crystal, functional, remark, work of separation [J/m²]
B-terminated aluminium diboride-type ZrB₂(0001)/In(101) interface, ML-r2SCAN+rVV10, this method failed a lab check, 2.57
Cr(110) on B-ended W2B(001) (CuAl2 structure), ML-r2SCAN+rVV10, this method failed a lab check, 4.89
BaO-terminated cubic perovskite-type BaTiO₃(001)/Pd(001) interface, ML-r2SCAN+rVV10, this method failed a lab check, 0.96
Al-terminated 312 MAX-type Ti₃AlC₂(0001)/Pb(111) interface, ML-r2SCAN+rVV10, this method failed a lab check, 1.28